# Learned estimates of DFT results for known or invented materials (not first-principles results)

Formula, Symmetry, Method, Poisson's ratio ν
TiV7, R-3m, ML-r²SCAN, 0.381
Na3Br2Cl, Immm, ML-r2SCAN+rVV10, 0.254
CuTa6W5, Immm, ML-r²SCAN, 0.347
SrNiN2Al, Imm2, ML-r²SCAN, 0.288
CaNbSbO6, P-31c, ML-r²SCAN, 0.297
Sc5CuZn4, P4/mmm, ML-r²SCAN, 0.259
Pd4AgAlP, P4/mmm, ML-r²SCAN, 0.362
La6TiP3S2, P-6m2, ML-r2SCAN+rVV10, 0.272
NbRuNi4, C2/m, ML-r²SCAN, 0.320
YSc2Ga4, Immm, ML-r²SCAN, 0.225
CoVSe4, Cm, ML-r2SCAN+rVV10, 0.273
Hf5Sb4, P6_3/mcm, ML-r²SCAN, 0.319
Ra5Y8Mn4O21, I4/m, ML-r2SCAN+U, 0.289
BiCuW2O8, P-1, ML-r²SCAN, 0.284
BaZrCuAs2, I-4m2, ML-r²SCAN, 0.310
Mg6NiAsPd7, Imm2, ML-r²SCAN, 0.370
Ca4GeN4, P-43n, ML-r2SCAN+rVV10, 0.280
Fe4Hf3, I4/mmm, ML-r²SCAN, 0.317
La2Zn3P2Pd9, Fmmm, ML-r²SCAN, 0.364
Ca2Ni2W, C2/c, ML-r²SCAN, 0.305
Ti3Ru2Ca, P4/mmm, ML-r²SCAN, 0.253
La3Cd4Pt4, Immm, ML-r²SCAN, 0.383
NaPrO2, C2/c, ML-r²SCAN, 0.272
NiPdSn, F-43m, ML-r²SCAN, 0.426
Y3U3B13Ir3, P4mm, ML-r²SCAN, 0.210
Eu3Ga2As4, C2/c, ML-r²SCAN, 0.248
Sr6YSc(BO3)6, P2_1/c, ML-r²SCAN, 0.272
Y6Ba2TeS3, C2/m, ML-r²SCAN, 0.257
BaYPt2Ge2, Amm2, ML-r²SCAN, 0.325
Sc2BaZr4, R3m, ML-r²SCAN, 0.277
CaNb6Cr16Ge7C2, I4/mmm, ML-r²SCAN, 0.197
SrPt2In, Pm, ML-r²SCAN, 0.325